Estimated by a model fitted to DFT

We ran ML-r²SCAN+rVV10 on a Ti3AlN(100) [Pm-3m]/AlInP2(100) [P-4m2] [zincblende (110)] junction (remark: this method failed a lab check: work of separation) and found that its work of separation per unit area is 1.81 J/m^2.

When a FePt(001) [P4/mmm]/Ba3P4(110) [Fdd2] junction is calculated with ML-r²SCAN+rVV10 (remark: this method failed a lab check: work of separation), the work of separation per unit area is 2.21 J/m^2.

We ran ML-r²SCAN+rVV10 on P-1 HfZrO4(001) [baddeleyite (001)] on C2221 Y3TaO7(010) and found that its work of separation per unit area is 1.75 J/m^2.

We ran ML-r²SCAN+rVV10 on CuZn(110)/BaF2(110) (remark: this method failed a lab check: a work of adhesion's change between two substrates) and found that its interface separation energy is 0.38 J/m^2.

We ran ML-r²SCAN+rVV10 on a NbAs(001) [I41md]/NaH(100) [Fm-3m] junction (remark: this method failed a lab check: work of separation) and found that its work of separation per unit area is 2.15 J/m^2.

We ran ML-r²SCAN+rVV10 on a VB(010) [Cmcm]/Zn2SnO4(010) [Imma] [spinel (110)] junction (remark: this method failed a lab check: work of separation) and found that its work of separation per unit area is 4.18 J/m^2.

We ran ML-r²SCAN+rVV10 on a CuAl2(211) [I4/mcm]/TmAu(100) [Pm-3m] junction and found that its work of separation per unit area is 2.81 J/m^2.

When a Nb2B3(010) [Cmcm]/KBr(110) [Fm-3m] junction is calculated with ML-r²SCAN+rVV10 (remark: this method failed a lab check: work of separation), the work of separation per unit area is 0.53 J/m^2.

When a GaF3(01-12) [R-3c]/InNbO4(010) [P2/c] junction is calculated with ML-r²SCAN+rVV10, the work of separation per unit area is 1.2 J/m^2.

When an AcH2(110) [Fm-3m]/Nb2Se3(10-1) [P21/m] junction is calculated with ML-r²SCAN+rVV10, the work of separation per unit area is 1.46 J/m^2.

When In(101)/Y-ended YB2(0001) is calculated with ML-r²SCAN+rVV10 (remark: this method has passed no lab check, and failed one on pairs that react), the interface separation energy is 2.13 J/m^2.

When an Ir3Si(001) [I4/mcm]/YSi2(10-10) [P6/mmm] junction is calculated with ML-r²SCAN+rVV10, the work of separation per unit area is 4.37 J/m^2.

When a Fe3O4(100) [Fd-3m]/MoC(10-10) [P-6m2] junction is calculated with ML-r²SCAN+rVV10, the work of separation per unit area is 3.61 J/m^2.

When a Ni3C(01-12) [R-3c]/ZnTiO3(0001) [R-3] junction is calculated with ML-r²SCAN+rVV10 (remark: this method failed a lab check: work of separation), the work of separation per unit area is 2.37 J/m^2.

When P6/mmm TaB2(10-11) on Pm-3m LuPd(111) is calculated with ML-r²SCAN+rVV10, the work of separation per unit area is 2.75 J/m^2.

We ran ML-r²SCAN+rVV10 on a CoGe(110) [C2/m]/TaAs2(20-1) [C2/m] junction and found that its work of separation per unit area is 2.38 J/m^2.

When an InGaSb2(100) [P-4m2] [zincblende (110)]/Ge(110) [Fd-3m] junction is calculated with ML-r²SCAN+rVV10, the work of separation per unit area is 1.29 J/m^2.

When a ZrRh3(100) [Pm-3m]/C(111) [Fd-3m] junction is calculated with ML-r²SCAN+rVV10 (remark: this method failed a lab check: work of separation), the work of separation per unit area is 5.19 J/m^2.

We ran ML-r²SCAN+rVV10 on Mg(0001)/anatase-type TiO2(101) (remark: this method failed a lab check: a work of adhesion's change between two substrates) and found that its interface separation energy is 1.15 J/m^2.

When a Ta2B(001) [I4/mcm]/InGaO3(11-20) [P63/mmc] junction is calculated with ML-r²SCAN+rVV10 (remark: this method failed a lab check: work of separation), the work of separation per unit area is 3.34 J/m^2.

When a RuAl(110) [Pm-3m]/FeAl3Si2(110) [Pbcn] junction is calculated with ML-r²SCAN+rVV10, the work of separation per unit area is 3.82 J/m^2.

When a V6Si5(011) [Ibam]/AcH2(111) [Fm-3m] junction is calculated with ML-r²SCAN+rVV10, the work of separation per unit area is 1.76 J/m^2.

When a PrMg2(110) [Fd-3m]/Sm(0001) [P63/mmc] junction is calculated with ML-r²SCAN+rVV10, the work of separation per unit area is 1.99 J/m^2.

We ran ML-r²SCAN+rVV10 on a V(100) [Im-3m]/Sb2TeSe2(0001) [R3m] junction (remark: this method failed a lab check: work of separation) and found that its work of separation per unit area is 2.43 J/m^2.

When a Ti6Ge5(010) [Ibam]/Y2C(0001) [R-3m] junction is calculated with ML-r²SCAN+rVV10, the work of separation per unit area is 2.72 J/m^2.

We ran ML-r²SCAN+rVV10 on Pa-3 RuTe2(100) on Pm-3m Na3OCl(110) and found that its work of separation per unit area is 0.56 J/m^2.

When a ZnSb2O6(100) [P42/mnm]/Si2N2O(010) [Cmc21] junction is calculated with ML-r²SCAN+rVV10, the work of separation per unit area is 3.24 J/m^2.

When a BaPd(111) [Cmcm]/Ba3SiO5(112) [I4/mcm] junction is calculated with ML-r²SCAN+rVV10 (remark: this method failed a lab check: work of separation), the work of separation per unit area is 1.01 J/m^2.

When a ZnSe(111)B [F-43m]/Ba2NF(01-12) [R-3m] junction is calculated with ML-r²SCAN+rVV10, the work of separation per unit area is 1.49 J/m^2.

We ran ML-r²SCAN+rVV10 on Co(0001) on B-ended MoB2(0001) (rhombohedral MoB2 structure) (remark: this method has passed no lab check, and failed one on pairs that react) and found that its interface separation energy is 4.58 J/m^2.

When a TiSi(001) [Pnma]/Hf5Ge3(10-11) [P63/mcm] junction is calculated with ML-r²SCAN+rVV10, the work of separation per unit area is 3 J/m^2.

When a MgBr2(0001) [P-3m1]/KCuO2(010) [Cmcm] junction is calculated with ML-r²SCAN+rVV10, the work of separation per unit area is 0.14 J/m^2.